Every entry in this file is a machine-learned estimate of what the listed functional would return, not a calculated or measured result. Some random noise has been added.

ML-r²SCAN predicts the dopant segregation energy (best interface site relative to the semiconductor interior, negative if the interface is preferred) for the Mo_i defect at the interface of Ge(111) with an overlayer of Mo2B (relaxed from COD 1511240) (remark: an idealized interface) to be -2.6 eV.
Question: For the Te_Si substitutional defect at the Si(111) face beneath a layer of TiCu2Al (remark: an idealized interface), what is the dopant segregation energy (positive if the dopant prefers the semiconductor interior to every interface site) in ML-r²SCAN? Answer: about -1.7 eV.
Evaluating the best-site segregation energy (interface minus semiconductor interior) for the platinum interstitial at the interface that Si(001) forms with YRh (relaxed from COD 2310893) (remark: an idealized interface) with ML-r²SCAN gives about -2.39 eV.
The interface segregation energy (lowest-energy interface site minus semiconductor bulk site) for Y on Ge(111) with the B_i defect at the interface (remark: an idealized interface), according to ML-r²SCAN, is about -3.15 eV.
Going by ML-r²SCAN, the dopant segregation energy (best interface site relative to the semiconductor interior, negative if the interface is preferred) for the Si_Ge substitutional defect at the junction of Pt and Ge(111) (remark: an idealized interface) should be about -0.8 eV.
The dopant segregation energy for the Al_Ge substitutional defect at the plane of contact between PdGe and Ge(111) (remark: an idealized interface), according to ML-r²SCAN, is about -1.06 eV.
